glassy (Al₂O₃)₀.₇₅(Nb₂O₅)₀.₂₅ by ML-r²SCAN+rVV10 (remark: a learned potential made the glass) => density 3.76 g/cm³
ZrNF (space group P21/c) by ML-r²SCAN, quasi-harmonic to first order => mean linear thermal expansion at 300 K by r2SCAN 8.4 10⁻⁶/K
Ge₂BiTeOs (space group P2₁/c, no. 14) by ML-HSE06 with spin-orbit coupling => estimated band gap 0.43 eV
PdMgLi₂O₄ (space group I4̄2m, no. 121), 300 K by ML-DFT-r2SCAN => isotopically pure lattice thermal conductivity 18.9 W/(m K)
NaGeP (space group P63mc), (0001) surface, from the bulk band edges by ML-r²SCAN+rVV10 => ionization potential 2.02 eV
NiMn₂CrN (001) surface (space group P4̄m2, no. 115) by an ML model of the study of adsorption in HSE06+D4 (starting from r²SCAN's structures) => adsorption energy of H by HSE06+D4 -0.35 eV
glassy (P₂O₅)₀.₇₂(Ta₂O₅)₀.₂₂(In₂O₃)₀.₀₆ by ML-DFT-r2SCAN (remark: a learned potential made the glass) => static dielectric constant 7.9
Zn₆Au₃La₂ (101̄2) surface (space group P6̄2m, no. 189) by ML-DFT-r2SCAN => work function 3.58 eV
glassy (TiO₂)₀.₄₇₈(HfO₂)₀.₄₃₅(Nb₂O₅)₀.₀₈₇ by ML-r²SCAN+rVV10 (remark: a learned potential made the glass) => density 6.30 g/cm³
NaCl (110) [Fm3̄m] grown on ZnS (110) [F4̄3m] by ML-r²SCAN+rVV10 with HSE06 band edges => valence offset (film less substrate) -2.26 eV
ScPd₈Ag₂ (space group P4/mmm, no. 123) by ML-DFT-r2SCAN => plasma frequency 4.48 eV
V₂MgAg₂BaO₈ (space group P3̄, no. 147), H interstitial by ML-DFT-HSE06 (remark: further charges may be stable) => transition level above valence band (+1/0) 2.72 eV
SnCdAg₂Te₄ (space group I4̄, no. 82) by ML-DFT-r2SCAN => mean lattice thermal conductivity with one isotope of each element at 300 K by the Boltzmann equation in r2SCAN 1.21 W/(m K)
Zn₂Sb₂O₇ (310) surface (space group Cmc2₁, no. 36), from the bulk band edges by ML-DFT-r2SCAN => ionization potential 7.57 eV
a-HfSiO₄ with an Al₃Co overlayer, with 4.5 O/nm² at the interface by ML-DFT-r2SCAN (remark: a learned potential made the glass) => unrelaxed work of separation 1.81 J/m²
AlPSb (Sb fraction 0.625)/AlAsSb (Sb fraction 0.75) interface on a (001) GaAs₀.₀₆₂₅Sb₀.₉₃₇₅ substrate by ML-HSE06 + SOC (remark: this method failed a lab check) => hole barrier from the first layer into the second -0.05 eV
ordered In₀.₅Al₀.₅Sb (space group P4̄m2, no. 115), Si at the Al position by ML-DFT-HSE06 (remark: further charges may be stable) => transition level above valence band (+1/0) 1.18 eV
ZnIn2O4 (space group Fd-3m), N on O's site, in the growth that favours it most by ML-r²SCAN with HSE06 band edges (remark: further charges may be stable) => formation energy with Fermi level in mid gap 2.84 eV
crystalline Ni3Cr on amorphous HfSiO4 by ML-DFT-r2SCAN (remark: a learned potential made the glass; this method failed a lab check) => effective work function 4.73 eV
glassy Ga₀.₇Y₀.₂Ti₀.₁O₀.₉₄₃N₀.₄₀₄ by ML-DFT-HSE06 (remark: a learned potential made the glass) => estimated gap with tail states 3.46 eV
glassy (SrO)₀.₅(Y₂O₃)₀.₁₄₄(SiO₂)₀.₂₅(Ta₂O₅)₀.₁₀₆ by an ML model of a learned potential => density 4.96 g/cm³
β-AlGaO₃/β-AlIn₀.₂₅Ga₀.₇₅O₃ interface on a (010) β-Al₀.₅In₀.₂₅Ga₁.₂₅O₃ substrate by an ML model of a dielectric-dependent hybrid + SOC (remark: this method failed a lab check) => hole barrier from the first layer into the second 0.08 eV
iridium containing dissolved mercury at 750 kelvin by ML-DFT-r2SCAN => free energy of segregation to grain boundaries -0.97 eV
NaBr (100) [Fm3̄m]/ZnO (0001)A [P6₃mc] by ML-r²SCAN+rVV10 (remark: this method failed a lab check) => work of separation 0.92 J/m²